Q: What does ML-r²SCAN+rVV10 with HSE06 band edges give for P63/mmc AuSn(0001) on P21/c Ba2TiO4(010) (remark: this method failed a lab check)?
A: The electron barrier height is 2.87 eV.

Q: What does ML-r²SCAN+rVV10 with HSE06 band edges give for Fe(100) (Im-3m) on top of ZnS(100) (F-43m), fit 2 (remark: this method failed a lab check)?
A: The electron barrier height is 1.70 eV.

Q: What does ML-r²SCAN+rVV10 with HSE06 band edges give for P4/mbm Mo3B2(100) on Fm-3m NaCl(100) (remark: this method failed a lab check)?
A: The electron barrier height is 1.70 eV.

Q: What does ML-r²SCAN+rVV10 with HSE06 band edges give for Cu(110) (Fm-3m) on top of MgSe(100) (Fm-3m) (remark: this method failed a lab check)?
A: The electron barrier height is 0.54 eV.